Estimates, from a fitted model

ML-estimated mean atomic volume [Å³]
Y2Si2Ir5: 16.2
Ni2SeF2O3: 11.8
yttrium vanadium oxide (Y2VO4): 12.9
H4LiIO6: 9.8
gadolinium aluminum bromide (Gd5Al4Br4): 26
MnSn8PH7C2: 17.1
BiBa3P3O12: 15.4
SnC2Br4N4: 25
Mo6Rb4P3S12: 23
FeKC6Br3O3: 22
Mn5TiB2O10: 10.9
Pr2Bi2B6Ni9O24: 10.5
scandium bromide (Sc5Br11) (space group P2_1/m): 28
Ge5S16C4N8F8: 19.6
SrBe0.2Mg0.8PO4F: 12.1
GaKNCl3O3: 22
Au2Ba2O7TlY: 15.9
Ba2Mn0.4Co0.6Cu1.854S2O2: 17.7
Bi3Zr2Li3SO13: 13.3
BiTl2Cl5O15: 16.5
Mn-Cu-Eu compound MnCuEu: 21
ordered Rb0.25Cs0.75H: 30
calcium gallium fluoride (CaGaF6): 14.2
Pr2H3B6: 10.6